# Approximate values from a learned model for possibly hypothetical materials

[ML-r²SCAN+rVV10] Sn6Cd3ZrCl22 (P3m1, No. 156): m_e* = 3.7 m0
[ML-r²SCAN+rVV10] ScPt(110)/LaGaO3(001) (remark: this method failed a lab check): interfacial work of separation = 2.35 J/m2
[an ML model of a dielectric-dependent hybrid with spin–orbit coupling] interface of β-AlGa0.75In0.25O3 with β-Al1.5In0.25Ga0.25O3, coherently strained to (010)-oriented β-Al0.75In0.25GaO3 (remark: this method failed a lab check): conduction-band offset (β-Al1.5In0.25Ga0.25O3 minus β-AlIn0.25Ga0.75O3) = 0.35 eV
[ML-r²SCAN] non-crystalline In–Sn–W–O (17.2 at.% In, 9.1 at.% Sn, 7.4 at.% W and 66.3 at.% O) (remark: a learned potential made the glass): low-frequency dielectric constant = 15.5
[ML-r²SCAN+rVV10] (01-15) Nb3AgF18 surface (R-3, No. 148): ionization potential = 9.75 eV
[ML-r²SCAN] non-crystalline Ti–Nb–Al–La–O (13.7 at.% Ti, 9.4 at.% Nb, 8.4 at.% Al, 2 at.% La and 66.5 at.% O) (remark: a learned potential made the glass): low-frequency dielectric constant = 21.6
[ML-r²SCAN+rVV10] non-crystalline Al–Si–Sr–O (29.6 at.% Al, 6.3 at.% Si, 3.6 at.% Sr and 60.6 at.% O) (remark: a learned potential made the glass): formation energy = -3.20 eV/atom
[ML-r²SCAN with hybrid band edges] a-Sc2Ti2O7/AlGaAs2 (remark: a learned potential made the glass; this method failed a lab check): conduction band discontinuity (Sc2Ti2O7 relative to AlGaAs2) = 0.31 eV
[ML-r²SCAN with HSE06's shift] non-crystalline Sn–Al–La–O–N (20.6 at.% Sn, 10.1 at.% Al, 6.7 at.% La, 54.4 at.% O and 8.1 at.% N) (remark: a learned potential made the glass; this method failed a lab check): estimated optical band gap (Tauc) = 3.01 eV
[ML-HSE06 with spin–orbit coupling] Si0.40625Ge0.59375/Si0.15625Ge0.84375 on Si0.21875Ge0.78125(001) (remark: this method failed a lab check): valence-band offset (Si0.40625Ge0.59375 minus Si0.15625Ge0.84375) = -0.18 eV
[ML-r²SCAN+rVV10] InCa3P3 (R32, No. 155): shear modulus = 28.1 GPa
[ML-r²SCAN+U] Mn5CoO12 (C2/m, No. 12): shear modulus = 50 GPa
[ML-r²SCAN] (010) perovskite GaTmO3 surface: *CO adsorption energy ΔE from r2SCAN = -0.67 eV
[ML-r²SCAN+rVV10] PdAg10CuCs2Cl22 (Cm, No. 8): free-carrier plasma frequency = 0.88 eV
[ML-r²SCAN+rVV10] Ir(111)/ReB2(11−20) interface (remark: this method failed a lab check): interfacial work of separation = 5.39 J/m2
[an ML model of a dielectric-dependent hybrid with spin–orbit coupling] Sr0.5Pb0.5Hf0.75Sn0.25O3/La0.5Bi0.5InO3 on BaHf0.25Sn0.75O3(001) (remark: this method failed a lab check): valence-band offset (Sr0.5Pb0.5Hf0.75Sn0.25O3 minus La0.5Bi0.5InO3) = -0.11 eV
[ML-r²SCAN+rVV10] BL V2AgS4 (remark: this method failed a lab check): work of adhesion = 0.438 J/m2
[ML-r²SCAN+rVV10] Rh(111)/RuB2(110) interface (remark: this method failed a lab check): interfacial work of separation = 4.66 J/m2
[ML-r²SCAN] NaGa(SO4)2 (C2/m), (010) surface: ionization potential = 8.36 eV
[ML-r²SCAN with HSE06 band edges] HfH2 in contact with ZnS(110) (remark: this method failed a lab check): n-type SBH = 1.06 eV
[ML-r²SCAN] (001) GdO2H surface (P21/m, No. 11), from the bulk band edges: ionization potential = 4.71 eV
[ML-r²SCAN] (110) Ti6SeS5 surface (C2/m, No. 12): surface energy γ = 1.06 J/m2
[ML-r²SCAN+rVV10] Ru(0001)/NaTaO3(001) interface (remark: this method failed a lab check): interfacial work of separation = 1.33 J/m2
[ML-r²SCAN] CsMgF3 (Pnma, No. 62): shear modulus = 27.3 GPa
[ML-HSE] ZrCrCuS4 (P4122, No. 91): estimated E_g = 1.12 eV
[ML-r²SCAN] ordered MgAl2.75Sc0.25GeN5 (P1, No. 1): static relative permittivity = 8.8
[ML-r²SCAN+rVV10] (11-20) Rb3As2I9 surface (P-3m1, No. 164): surface energy γ = 0.19 J/m2
[ML-r²SCAN+rVV10] ScAgCs2Cl6 (Fm-3m, No. 225): compression modulus = 33.0 GPa
[ML-r²SCAN] Au3Ir2Ni2Fe6Sc3 (P-1, No. 2): free-carrier plasma frequency = 2.92 eV
[ML-r²SCAN] Pt3Ni2Fe45Sc30 (Pm, No. 6) (remark: without LO-TO splitting): top zone-centre optical mode = 345 cm-1
[an ML model of a dielectric-dependent hybrid with spin–orbit coupling] KTa0.5Sb0.5O3/AgTaO3 on SrSnO3(001) (remark: this method failed a lab check): conduction-band offset (AgTaO3 minus KTa0.5Sb0.5O3) = -0.57 eV
[an ML model of a dielectric-dependent hybrid with spin–orbit coupling] interface of Sr0.5Ba0.5TiO3 with Pb0.5Sr0.5ZrO3, coherently strained to (001)-oriented SrHf0.75Sn0.25O3 (remark: this method failed a lab check): conduction-band offset (Sr0.5Pb0.5ZrO3 minus Ba0.5Sr0.5TiO3) = 1.60 eV